Formula & Space group & Theory & Surface energy σ [J m⁻²] \\
\hline
Cl2SZn(11-2) slab & C2 & ML-r2SCAN & 0.15 \\